Output of a DFT surrogate:

1. non-crystalline Al₄₆La₁₅C₃₉: ML-r²SCAN (remark: a learned potential made the glass) density (d) 4.56 g/cc
2. Si₀.₉₆Al₀.₀₄O₁.₃₉₁N₀.₃₉₂ glass: ML-r2SCAN+rVV10 (remark: a learned potential made the glass) density (d) 2.45 g/cc
3. In₂₃Ge₂₃Sb₁₃Se₄₁ glass: ML-r2SCAN+rVV10 (remark: a learned potential made the glass) density (d) 5.49 g/cc
4. amorphous Ti37Zr33Nb30 oxide: ML-r2SCAN+rVV10 (remark: a learned potential made the glass) density (d) 4.69 g/cc
5. 45.5ZrO₂·40.9TiO₂·13.6Ta₂O₅ glass: ML-r2SCAN+rVV10 (remark: a learned potential made the glass) density (d) 5.68 g/cc
6. non-crystalline Fe₅₀Y₁₂B₃₈: ML-r²SCAN (remark: a learned potential made the glass) density (d) 6.17 g/cc
7. 37.9Y₂O₃·62.1SrO glass: ML-r2SCAN+rVV10 (remark: a learned potential made the glass) density (d) 4.71 g/cc
8. amorphous N40La38Hf22 oxide: ML-r2SCAN+rVV10 (remark: a learned potential made the glass) density (d) 6.14 g/cc